Within ML-r²SCAN with HSE06 band edges, the c-BN(001)–V$_{2}$B$_{3}$ interface (remark: this method failed a lab check) is found to have an electron barrier height of 3.01 eV.
the InGaP$_{2}$(001)–Au$_{2}$Bi interface was studied in ML-r²SCAN with HSE06 band edges (remark: this method failed a lab check), where its electron barrier height equals 0.99 eV.
the H-terminated diamond(100)–VIr$_{3}$ interface was studied in ML-r²SCAN with HSE06 band edges (remark: this method failed a lab check), where its electron barrier height equals 4.76 eV.
Within ML-r²SCAN with HSE06 band edges, the AlGaN$_{2}$(000$\bar{1}$)–CrB interface (remark: this method failed a lab check) is found to have an electron barrier height of 1.29 eV.
Within ML-r²SCAN with HSE06 band edges, the AlSb(110)–W$_{5}$Si$_{3}$ interface (remark: this method failed a lab check) is found to have an electron barrier height of 0.85 eV.
the Ge(110)–MgIn interface was studied in ML-r²SCAN with HSE06 band edges (remark: this method failed a lab check), where its electron barrier height equals 0.63 eV.
the Ge(100)–BaGe interface was studied in ML-r²SCAN with HSE06 band edges (remark: this method failed a lab check), where its electron barrier height equals 0.50 eV.
Within ML-r²SCAN with HSE06 band edges, the ZnO(10$\bar{1}$0)–YS interface (remark: this method failed a lab check) is found to have an electron barrier height of -0.09 eV.
the CdSe(000$\bar{1}$)–HfIr$_{3}$ interface was studied in ML-r²SCAN with HSE06 band edges (remark: this method failed a lab check), where its electron barrier height equals 0.21 eV.
ZrNi3 on BAs(110) was studied in ML-r²SCAN with HSE06 band edges (remark: this method failed a lab check), where its electron barrier height equals 1.44 eV.
IrGa on ZnO(10-10) was studied in ML-r²SCAN with HSE06 band edges (remark: this method failed a lab check), where its electron barrier height equals -0.04 eV.
the ZnO(000$\bar{1}$)–Fe$_{3}$Sn interface was studied in ML-r²SCAN with HSE06 band edges (remark: this method failed a lab check), where its electron barrier height equals 0.13 eV.
Ti4P3 on Si(111) was studied in ML-r²SCAN with HSE06 band edges (remark: this method failed a lab check), where its electron barrier height equals 0.34 eV.
the InP(110)–Pd$_{3}$Sn interface was studied in ML-r²SCAN with HSE06 band edges (remark: this method failed a lab check), where its electron barrier height equals 0.37 eV.
Within ML-r²SCAN with HSE06 band edges, Zr3In on CdSe(0001) (remark: this method failed a lab check) is found to have an electron barrier height of -0.53 eV.
Within ML-r²SCAN with HSE06 band edges, the c-BN(001)–La$_{5}$Si$_{3}$ interface (remark: this method failed a lab check) is found to have an electron barrier height of 3.41 eV.
the GaN(10$\bar{1}$0)–Yb$_{3}$Ge$_{5}$ interface was studied in ML-r²SCAN with HSE06 band edges (remark: this method failed a lab check), where its electron barrier height equals 0.97 eV.
Within ML-r²SCAN with HSE06 band edges, the GaAs(110)–Y$_{2}$Au interface (remark: this method failed a lab check) is found to have an electron barrier height of 0.44 eV.
the GaAs(100)–VGe$_{2}$ interface was studied in ML-r²SCAN with HSE06 band edges (remark: this method failed a lab check), where its electron barrier height equals 0.66 eV.
Within ML-r²SCAN with HSE06 band edges, the AlGaN$_{2}$(0001)–LaTe interface (remark: this method failed a lab check) is found to have an electron barrier height of 0.47 eV.
Within ML-r²SCAN with HSE06 band edges, the ZnS(110)–LuB$_{2}$ interface (remark: this method failed a lab check) is found to have an electron barrier height of 1.22 eV.
Within ML-r²SCAN with HSE06 band edges, the Si(110)–Zr$_{2}$Pd interface (remark: this method failed a lab check) is found to have an electron barrier height of 0.34 eV.
the InAlAs$_{2}$(110)–PtZn interface was studied in ML-r²SCAN with HSE06 band edges (remark: this method failed a lab check), where its electron barrier height equals 0.54 eV.
the α-Ga$_{2}$O$_{3}$(0001)–ZrW$_{2}$ interface was studied in ML-r²SCAN with HSE06 band edges (remark: this method failed a lab check), where its electron barrier height equals 0.17 eV.
Within ML-r²SCAN with HSE06 band edges, the InGaP$_{2}$(001)–Ni$_{2}$P interface (remark: this method failed a lab check) is found to have an electron barrier height of 0.93 eV.
LaS on AlGaN2(000-1) was studied in ML-r²SCAN with HSE06 band edges (remark: this method failed a lab check), where its electron barrier height equals 2.25 eV.
the Si(110)–Sc$_{5}$Sn$_{3}$ interface was studied in ML-r²SCAN with HSE06 band edges (remark: this method failed a lab check), where its electron barrier height equals 0.27 eV.
Within ML-r²SCAN with HSE06 band edges, the 4H-SiC(0001)–AuAl$_{2}$ interface (remark: this method failed a lab check) is found to have an electron barrier height of 1.57 eV.
the InAlP$_{2}$(110)–ScRh interface was studied in ML-r²SCAN with HSE06 band edges (remark: this method failed a lab check), where its electron barrier height equals 0.90 eV.
Within ML-r²SCAN with HSE06 band edges, the Si(100)–V$_{3}$Rh interface, with segregated P (remark: this method failed a lab check) is found to have an electron barrier height of 0.53 eV.
Within ML-r²SCAN with HSE06 band edges, the Si(111)–ScIr interface (remark: this method failed a lab check) is found to have an electron barrier height of 0.30 eV.
Within ML-r²SCAN with HSE06 band edges, the β-Ga$_{2}$O$_{3}$(100)–Ti$_{3}$SiC$_{2}$ interface (remark: this method failed a lab check) is found to have an electron barrier height of -0.01 eV.